Rough figures, taken from calculations and perturbed at random

- InGaZnO4 (indium gallium zinc oxide) (space group P2/m, #10), V_In-Ga_Zn pair, compositionally ordered alloy: approximate hybrid DFT (HSE06) (remark: Ga_Zn–v_In can rearrange into a lower defect) pairing energy for Ga_Zn^{•} + V_In′′′ -> (Ga_Zn-V_In)′′ (> 0 is attractive) 0.52 eV
- sphalerite-type CdTe, V_Te-Cl_Te pair: approximate hybrid DFT (HSE06) (remark: the host may rearrange around Cl_Te–v_Te(+1)) pairing energy for neutral pair from neutral constituents (> 0 is attractive) -0.15 eV
- β-Ga2O3, Zn_Ga-Ge_Ga pair: approximate hybrid DFT (HSE06) pairing energy for Ge_Ga^{•} + Zn_Ga^{•} -> (Ge_Ga-Zn_Ga)^{••} (> 0 is attractive) 0.04 eV
- zincite (ZnO), V_O-Na_Zn pair: approximate hybrid DFT (HSE06) (remark: a level of Na_Zn may be missing) pairing energy for neutral pair from neutral constituents (> 0 is attractive) 2.52 eV
- anatase TiO2, Au hopping between interstitial positions, charge state +1: approximate hybrid DFT (HSE06) E_mig for 3D diffusion 0.7 eV
- alpha-quartz SiO2 (space group P3_221, #154), F_O-C_O pair: approximate hybrid DFT (HSE06) (remark: C_O–F_O(+1) has rearranged away from the named sites) pairing energy for C_O^{×} + F_O^{•} -> (C_O-F_O)^{•} (> 0 is attractive) 0.1 eV
- bixbyite In2O3 (space group Ia-3, #206), V_In-F_O pair: approximate hybrid DFT (HSE06) pairing energy for neutral pair from neutral constituents (> 0 is attractive) 1.37 eV
- baddeleyite-type HfO2, Sn_Hf-N_O pair: approximate hybrid DFT (HSE06) (remark: the host may rearrange around N_O–Sn_Hf(+5); the host may rearrange around N_O(+6); N_O(+6) may not be converged) pairing energy for Fermi level at the host's own trapped hole's level (> 0 is attractive) -0.17 eV
- zinc blende GaAs, Be_Ga-As_Ga pair: approximate hybrid DFT (HSE06) (0/-1) defect level above the top of the valence band 1.47 eV
- Ge-I, C_Ge-C_Ge pair: approximate hybrid DFT (HSE06) pairing energy for C_Ge^{×} + C_Ge^{×} + 2 e⁻ -> (C_Ge-C_Ge)′′ (> 0 is attractive) -1.16 eV
- zircon-type ZrSiO4, W hopping between interstitial positions, charge state +6: approximate DFT (r2SCAN) E_mig along [0 0 1] 1.67 eV
- beta-Si3N4, Si_N-C_N pair: approximate hybrid DFT (HSE06) (remark: the host may rearrange around C_N–Si_N(+4); C_N–Si_N(+4) may not be converged) pairing energy for C_N^{•} + Si_N^{••} + h⁺ -> (C_N-Si_N)^{••••} (> 0 is attractive) 0.74 eV
- hexagonal La2O3, Pd hopping between interstitial positions, charge state +2: approximate DFT (r2SCAN) barrier to migration along the (0 0 1) plane 1.44 eV
- HfZrO4 (space group Pc), Al on Zr's site next to Si on Hf's site, an ordered alloy: approximate hybrid DFT (HSE06) pairing energy for Fermi energy at mid-gap (> 0 is attractive) 0.52 eV
- cubic Y2O3, Ca_Y-Al_Y pair: approximate hybrid DFT (HSE06) pairing energy for Al_Y^{×} + Ca_Y′ -> (Al_Y-Ca_Y)′ (> 0 is attractive) -0.07 eV
- C (space group Fd-3m), Ge on C's site next to a vacancy of C: approximate hybrid DFT (HSE06) pairing energy for Ge_C^{×} + V_C′′ -> (Ge_C-V_C)′′ (> 0 is attractive) 8.27 eV
- HfSiO4 (space group I41/amd), In migration by the interstitial mechanism, zircon-type, charge +1: approximate DFT (r2SCAN) E_mig along [0 0 1] 0.56 eV
- Al2O3 (space group C2/m), Mg migration by the vacancy mechanism, θ-phase, on Al's site, paired with a vacancy of Al, charge -4: approximate DFT (r2SCAN) E_mig along [0 1 0] 2.4 eV
- c-Si, Sn_Si-As_Si pair: approximate hybrid DFT (HSE06) pairing energy for Fermi energy at the conduction band edge (> 0 is attractive) 0.18 eV
- monoclinic ZrO2 (space group P2_1/c, #14), Sc_Zr-Nb_Zr pair: approximate hybrid DFT (HSE06) (remark: the host may rearrange around Sc_Zr(+1)) pairing energy for Fermi level at the host's own trapped hole's level (> 0 is attractive) -0.26 eV
- α-GaN, In_Ga-C_N pair: approximate hybrid DFT (HSE06) (remark: C_N–In_Ga(+5) may not be converged; the host may rearrange around C_N(+3)) pairing energy for C_N^{•••} + In_Ga^{×} + 2 h⁺ -> (C_N-In_Ga)^{•••••} (> 0 is attractive) 1.45 eV
- WS2 (space group P63/mmc), N migration by the vacancy mechanism, bulk 2H, on S's site, paired with a vacancy of S, charge -1: approximate DFT (r2SCAN) barrier to migration along the (0 0 1) plane 3.81 eV
- zinc blende InP, Cd_In-C_P pair: approximate hybrid DFT (HSE06) (remark: C_P–Cd_In(+2) can rearrange into a lower defect; the host may rearrange around C_P–Cd_In(+2); C_P–Cd_In can rearrange into a lower defect) (+2/-1) defect level above the top of the valence band 0.26 eV
- rock salt TaC, V_Ta-mediated Pt_Ta diffusion: approximate DFT (r2SCAN) (remark: The search reached its limit of time before it had tried every likely hop, so a lower path is likelier than usual; The lowest form has the vacancy as far from the guest as the definition allows, so they may repel, and be kept together only by the definition) E_mig for 3D diffusion 4.4 eV